Throughout this document, values are a machine-learned model's estimates of what the named functional would produce, not calculations or measurements. Some random noise has been added.

The ML-estimated r²SCAN solute segregation energy (energy with the dopant at its preferred interface site less that with it in the semiconductor) for Se on the Si sublattice at the interface of Si(100) with an overlayer of RhIn (remark: an idealized interface) is -2.1 eV.
ML-estimated r²SCAN predicts the interfacial work of separation (both surfaces relaxed, impurity retained by the one that binds it more strongly) for the Li(110)/TaN-ended Ta2N(-12-11) stack with H impurities at 1.4e15 cm⁻² between the layers (remark: not checked against measurements) to be 1.97 J/m2.
For a system consisting of an interface holding O impurities at 2.4e14 cm⁻² between Li(110) and Nb-ended NbB2(0001) (remark: this method has passed no lab check, and failed one on pairs that react), the ML-estimated r2SCAN+rVV10 work of separation after relaxation is 2.33 J/m2.
Within the ML-estimated HSE approximation, the binding energy (positive if they attract) (between neutral defects) for a defect pair of W in an interstitial position and a F dopant on a Si site (W_i–F_Si) in zincblende Si0.5Ge0.5 (F-43m, an ordered alloy) takes the value 2.7 eV.
Method: ML-estimated r2SCAN+rVV10; property: relaxed film-substrate work of separation; structure: Au(001) on MgGa2O4(001) with 13.0 S atoms per square nanometre where the two meet (remark: this method failed a lab check: a work of adhesion's change between two substrates); value: 0.2 J/m2.
The entry for an interface between Mo and Si(110) containing Zn occupying one Si site (remark: an idealized interface) records the ML-estimated r²SCAN segregation energy (best interface site versus semiconductor bulk, negative values favour pile-up) as -1.7 eV.
